Predictions of a model fitted to DFT (not calculations)

When Be3ScY2Te6 (space group I4mm, #107) is calculated with ML-r2SCAN+rVV10, the predicted band gap is 0.00 eV.